ML-DFT-r2SCAN predicts that ZnHgAsCl (Pna2_1) has a B_0 of 22.6 GPa.
ML-r2SCAN+rVV10 gives hexagonal PtSn(10-11) grown on hexagonal Co(0001) (remark: this method failed a lab check) a W_sep of 3.06 J m-2.